{"compound": "film of crystalline Mo3Ta on HfO2", "method": "ML-r2SCAN", "remark": "a learned potential made the glass; this method failed a lab check", "effective work function [eV]": 3.91}